Learned estimates of DFT results for known or invented materials (not simulated directly):

Within ML-DFT (r2SCAN), amorphous Co–Sc–P (82 at.% Co, 9 at.% Sc and 9 at.% P) (remark: a learned potential made the glass) is found to have a formation energy of -0.09 eV/atom.
Within ML-r²SCAN+rVV10 with HSE06 band edges, the ML MoSe<sub>2</sub>/NiSi<sub>2</sub>(110) interface (remark: this method failed a lab check) is found to have an electron barrier of 0.99 eV.
Y6Mg2Ni8Se6S13 in P-1 was studied in ML-r²SCAN+rVV10, where its hole mass equals 2.40 m_e.
Within ML-hybrid DFT (HSE06), Cr<sub>2</sub>NiO<sub>4</sub> in Fd-3m is found to have an electronic permittivity of 4.76.